formula & space group & case & theory & remark & result \\
\hline
TcO2 & Pbcn & - & ML-r²SCAN & - & B$_0$ 256 GPa \\
β-Al0.75Ga1.25O3/β-Al1.5In0.25Ga0.25O3 on β-Al0.75Ga1.25O3(001) & - & - & an ML model of a dielectric-dependent hybrid+SOC & this method failed a lab check & electron barrier from the first layer into the second layer 0.20 eV \\
Zn impurity in Al at T = 900 K & - & - & ML-r²SCAN & - & ΔG$_{seg}$ (bulk → GB) -0.16 eV \\
VCoAl & Amm2 & - & ML-r²SCAN & - & intraband plasma frequency 1.73 eV \\
PtCaSb$_4$ & Pnma & - & ML-r2SCAN+rVV10 & - & predicted electronic band gap 0.00 eV \\
SrAlVO5 & C2/c & (11-2) surface & ML-r2SCAN+rVV10 & - & ionization energy 6.54 eV \\
K$_3$Sc$_3$Po$_2$Se$_4$ & C2/m & - & ML-r²SCAN & - & predicted electronic band gap 1.10 eV \\
NaGa$_4$C$_2$N$_3$ & Amm2 & - & ML-r²SCAN & - & predicted electronic band gap 0.99 eV \\
amorphous Hf79Al13B8 oxynitride with 66% N & - & - & ML-r²SCAN & a learned potential made the glass & ε(0) 22.8 \\
MgHg$_{15}$Be$_{16}$S$_{32}$ & I$\bar{4}$ & - & ML-HSEsol & - & E$_f$ -0.73 eV atom⁻¹ \\
Sc$_2$AsSe(010) surface & Pmmn & - & ML-r²SCAN & - & work function Φ 3.31 eV \\
K$_2$CsBiF$_6$ & Fm$\bar{3}$m & - & ML-r²SCAN & - & effective mass of a hole (m*$_h$) 2.65 mₑ \\
TbB$_3$O$_6$ & P4/m & O-site N (NO), in the growth that favours it most & ML-r2SCAN with HSE06 band edges & further charges may be stable & defect formation enthalpy with the Fermi energy at midgap 1.61 eV \\
NiRh$_2$Sn$_4$(12$\bar{3}$2) surface & R$\bar{3}$m & - & ML-r²SCAN & - & work function Φ 4.40 eV \\
FrKCa$_2$HfSb$_2$O$_9$ & Cmcm & - & ML-r²SCAN & - & r2SCAN electronic dielectric constant 3.82 \\
Te$_{35}$Sb$_{25}$Se$_{16}$Ga$_{13}$Ge$_{11}$ glass & - & - & ML-r2SCAN+D3 & a learned potential made the glass & ΔE$_f$ -0.13 eV atom⁻¹ \\
PbZrO$_3$ & R$\bar{3}$c & - & ML-r²SCAN & - & shear modulus G 76 GPa \\
RbBaSnNbO$_6$(102) surface & P4/nmm & - & ML-r²SCAN & - & surface energy σ 1.16 J m-2 \\
Nd36CrMo5O72 & P-1 & - & ML-HSE06 & 4f levels left out & predicted electronic band gap 2.31 eV \\
ZrPd$_9$Au$_2$(001) surface & P4/mmm & - & ML-r²SCAN & - & surface energy σ 1.44 J m-2 \\
HfO$_2$-Ta$_2$O$_5$-ZrO$_2$-Al$_2$O$_3$ glass (molar ratio 48.1:17.1:25.3:9.5) & - & - & ML-r2SCAN+rVV10 & a learned potential made the glass & mass density ρ$_m$ 7.52 g/cm³ \\
ZrTiAsP(11$\bar{2}$0) surface & P$\bar{6}$m2 & - & ML-r²SCAN & - & surface energy σ 1.62 J m-2 \\
Sc$_2$TeS$_2$ & R$\bar{3}$m & - & ML-r²SCAN & - & r2SCAN electronic dielectric constant 8.4 \\
single-layer MoSe$_2$ in contact with NiTe$_2$ & - & - & ML-r2SCAN+rVV10 with HSE06 band edges & this method failed a lab check & electron injection barrier 0.80 eV \\
CsLi2Sb & Pmmn & - & ML-r2SCAN and r2SCAN+rVV10 & - & static k value 10.2 \\
CaO(110) surface & Fm$\bar{3}$m & from the bulk band edges & ML-HSE06 & - & ionization energy 5.06 eV \\
ReRu$_2$IrSi$_6$(130) surface & Pbcn & from the bulk band edges & ML-HSE06 & - & ionization energy 4.97 eV \\
orthorhombic TcP$_3$(100) on a rhombohedral Al$_2$O$_3$(11$\bar{2}$3) substrate & - & - & ML-r2SCAN+rVV10 with HSE06 band edges & - & hole barrier from the film into the substrate 2.66 eV \\
HfO$_2$-CaO glass (molar ratio 93:7) & - & - & ML-r2SCAN+rVV10 & a learned potential made the glass & mass density ρ$_m$ 9.10 g/cm³ \\
Y4Co2IrRu2 & P21/c & - & ML-r²SCAN & - & predicted electronic band gap 0.00 eV \\
Ga5Al7O16 & P63/mmc & Bi on Al's site & an ML model of the study of a defect (r2SCAN, against HSE06's band edges, with one trapped carrier's self-interaction removed) & further charges may be stable & formation energy of the defect with the Fermi level at mid-gap, under growth conditions that favour it 2.74 eV \\
single-layer α-In$_2$Se$_3$ (octahedral In down) in contact with NbS$_2$ & - & - & ML-r2SCAN+rVV10 & - & unrelaxed work of separation W$_{sep}$ 0.27 J m-2 \\